Output of a DFT surrogate for possibly hypothetical materials (not simulated directly).

When FeFr4F7 [F-43m, No. 216] is calculated with ML-r2SCAN meta-GGA, the energy separation between the two lowest conduction bands is 0.07 eV.